Learned estimates of DFT results for real and hypothetical materials.

- Zn4P6N12S (I-43m), S on Zn's site: ML-DD-RSH-CAM (remark: further charges may be stable) (0/-1) level relative to the valence band maximum 3.11 eV
- BaGe2As2 (P4_2mc, No. 105), Sn substitutional on As (SnAs): ML-HSE06 (remark: further charges may be stable) (0/-1) level relative to the valence band maximum 0.29 eV
- AuAlTe2 (Ibam, No. 72), H interstitial (H_{i}): ML-DD-RSH-CAM (remark: further charges may be stable) (0/-1) level relative to the valence band maximum 1.27 eV
- Ti2Ni2SnSi (Pm, No. 6), Ti-site vacancy (VTi): ML-HSE06 (remark: further charges may be stable) (0/-1) level relative to the valence band maximum 0.29 eV
- Ca3AlP3 (Pnma), P on Al's site: ML-HSE06 (remark: further charges may be stable) (0/-1) level relative to the valence band maximum 1.37 eV
- Mg2P2Se6 (R-3), As on Se's site: ML-HSE06 (remark: further charges may be stable) (0/-1) level relative to the valence band maximum 1.22 eV
- SrAs (P-62m, No. 189), C substitutional on As (CAs): ML-r²SCAN+rVV10 with HSE06 band edges (remark: further charges may be stable) (0/-1) level relative to the valence band maximum 0.79 eV
- InGa7N8 (Cm, No. 8), Mn substitutional on Ga (MnGa): ML-HSE06 (remark: further charges may be stable) (0/-1) level relative to the valence band maximum 1.53 eV
- Mg2Zn3SeS4 (I-4m2, No. 119), N substitutional on S (NS): ML-r²SCAN with HSE06 band edges (remark: further charges may be stable) (0/-1) level relative to the valence band maximum 0.75 eV
- Ba6SrZr(BO3)6 (R-3, No. 148), Zn substitutional on Ba (ZnBa): ML-HSE06 (remark: further charges may be stable) (0/-1) level relative to the valence band maximum 4.63 eV
- AgZn3GaS5 (P1, No. 1), N substitutional on S (NS): ML-DD-RSH-CAM (remark: further charges may be stable) (0/-1) level relative to the valence band maximum 0.73 eV
- Ag2ZnSnTe4 (I-4), Li on Zn's site: ML-r²SCAN+rVV10 with HSE06 band edges (remark: further charges may be stable) (0/-1) level relative to the valence band maximum 0.04 eV
- AcF3 (P6_3/m, No. 176), F-site vacancy (VF): ML-r²SCAN+rVV10 with HSE06 band edges (remark: further charges may be stable) (0/-1) level relative to the valence band maximum 8.31 eV
- Rb3Pt2O4 (Cmcm, No. 63), Rb on the Pt site (RbPt): ML-HSE06 (remark: further charges may be stable) (0/-1) level relative to the valence band maximum 0.64 eV
- AgCu2PSe4 (I-42m, No. 121), Br substitutional on Se (BrSe): ML-HSE06 (remark: further charges may be stable) (0/-1) level relative to the valence band maximum 0.67 eV
- GaInTe (P2_1/c, No. 14), Ga-site vacancy (VGa): ML-r²SCAN with HSE06 band edges (remark: further charges may be stable) (0/-1) level relative to the valence band maximum 0.07 eV
- Zn2Sn2As3P (C2, No. 5), Al substitutional on Sn (AlSn): ML-HSE06 (remark: further charges may be stable) (0/-1) level relative to the valence band maximum 0.02 eV
- Cs2S2 (Immm, No. 71), S-site vacancy (VS): ML-DD-RSH-CAM (remark: further charges may be stable) (0/-1) level relative to the valence band maximum 3.71 eV
- Na8As2Se (C2/m, No. 12), As on the Se site (AsSe): ML-DD-RSH-CAM (remark: further charges may be stable) (0/-1) level relative to the valence band maximum 0.89 eV
- P2Se3 (P21/c), P on Se's site: ML-HSE06 (remark: further charges may be stable) (0/-1) level relative to the valence band maximum 1.14 eV
- Sr6AsP3Se16 (P2_1/c, No. 14), Zn substitutional on Se (ZnSe): ML-r²SCAN+rVV10 with HSE06 band edges (remark: further charges may be stable) (0/-1) level relative to the valence band maximum 1.75 eV
- Al2O2(O2) (C2/m, No. 12), O-site vacancy (VO): ML-HSE06 (remark: further charges may be stable) (0/-1) level relative to the valence band maximum 3.30 eV
- Al2O3 (C2/m), Pd on Al's site: ML-r²SCAN with HSE06 band edges (remark: further charges may be stable) (0/-1) level relative to the valence band maximum 3.84 eV
- PtIn6Mo2O9 (Fm-3m, No. 225), O self-interstitial (O_{i}): ML-r²SCAN with HSE06 band edges (remark: further charges may be stable) (0/-1) level relative to the valence band maximum 0.93 eV